formula; functional; remark; work of separation per unit area [J m-2]
Fm-3m ZrN(100) on Fm-3m SrS(100); ML-r²SCAN+rVV10; this method failed a lab check; 0.6
film of B1 MgO (100) on rhombohedral MgTiO3 (01-12), coincidence cell 3; ML-r²SCAN+rVV10; this method failed a lab check; 1.9
film of cubic PbSe (100) on rhombohedral MgPdF6 (01-12); ML-r²SCAN+rVV10; this method failed a lab check; 0.8
Cmcm ScGe(111) on Pm-3m Sr3BiN(110); ML-r²SCAN+rVV10; this method failed a lab check; 0.7
film of orthorhombic GdScO3 (100) on fcc Cu (111), coincidence cell 3; ML-r²SCAN+rVV10; this method failed a lab check; 1.5
film of rhombohedral Ba3W2O9 (11-20) on hexagonal ZnO (0001)A; ML-r²SCAN+rVV10; this method failed a lab check; 1.3
P63/m Ba4Ta2O9(0001) on P63/mmc InGaO3(0001); ML-r²SCAN+rVV10; this method failed a lab check; 0.5
film of hexagonal Tb (0001) on tetragonal BaO2 (001); ML-r²SCAN+rVV10; this method failed a lab check; 6.5
film of rhombohedral Bi (0001) on orthorhombic Li2PdO2 (001), coincidence cell 2; ML-r²SCAN+rVV10; this method failed a lab check; 0.4
Pm-3m Ti3AlN(111) on Pm-3m YMg(110); ML-r²SCAN+rVV10; this method failed a lab check; 3.1
film of hexagonal NaO (0001) on trigonal SrMg2N2 (0001); ML-r²SCAN+rVV10; this method failed a lab check; 1.2
film of orthorhombic CsO (011) on hexagonal GaS (0001); ML-r²SCAN+rVV10; this method failed a lab check; 0.3
C2/m Nb2Se(001) on I4/mcm Nb5Si3(101); ML-r²SCAN+rVV10; this method failed a lab check; 2.3
film of orthorhombic BaB2Se6 (001) on orthorhombic YAlO3 (001); ML-r²SCAN+rVV10; this method failed a lab check; 0.6
film of face-centered cubic Pt (111) on enargite-type Cu3PSe4 (010); ML-r²SCAN+rVV10; this method failed a lab check; 1.8
film of trigonal ThCu2P2 (0001) on tetragonal HgCdTe2 (112) [zincblende (110)], coincidence cell 2; ML-r²SCAN+rVV10; this method failed a lab check; 0.6